# Learned estimates of DFT results for known or invented materials

We ran ML-r2SCAN on TiMoRe2 (P4/mmm, no. 123) and found that its Debye temperature (Θ_D) is 433 K.